These calculated values have been blurred a little, so none is exact.

Note on a substitutional Na impurity at the Sn site neighboring a substitutional Na impurity at the Sn site in alpha-SnO: complex binding energy for neutral defects (> 0 is attractive) with approximate HSE06 is about -0.48 eV.
Modelling B on Si's site next to Mg on Si's site in 4H-SiC (P63mc) (remark: B_Si–Mg_Si can rearrange into a lower defect) with approximate HSE06, one finds that the complex binding energy for neutral defects (> 0 is attractive) is about 0.85 eV.
With exchange and correlation described by approximate HSE06, the complex binding energy for neutral defects (> 0 is attractive) for an interstitial F atom neighboring substitutional As in Si is about 1.7 eV.
The table lists the approximate HSE06 complex binding energy for neutral defects (> 0 is attractive) for the O vacancy neighboring a substitutional Mg impurity at the Ti site in anatase TiO<sub>2</sub> as 5.38 eV.
In approximate HSE06, the complex binding energy for neutral defects (> 0 is attractive) associated with an interstitial F atom neighboring substitutional Sb in Si is 1.6 eV.
With approximate HSE06, the complex binding energy for neutral defects (> 0 is attractive) for substitutional Te neighboring substitutional Se in Si is 1.8 eV.
The short answer is that the approximate HSE06 complex binding energy for neutral defects (> 0 is attractive) for a substitutional S impurity at the N site neighboring a substitutional C impurity at the B site in BN (F-43m) (remark: C_B–S_N(0) can rearrange into a lower defect; C_B–S_N can rearrange into a lower defect) is 2.29 eV.
If approximate HSE06 is used for a substitutional Hf impurity at the In site neighboring a substitutional Al impurity at the Ga site in ZnGaInO<sub>4</sub> (P2/m, atomically ordered alloy), the resulting complex binding energy for neutral defects (> 0 is attractive) is about 0.47 eV.
In this work, the complex binding energy for neutral defects (> 0 is attractive) for Cl on O's site next to F on O's site in beta-Ga2O3 (C2/m) at the approximate HSE06 level is about -0.2 eV.
